Estimates from a network trained on simulations

Ir(111)/InSe monolayer
functional: ML-r2SCAN+rVV10
unrelaxed work of separation W_sep: 0.91 J/m^2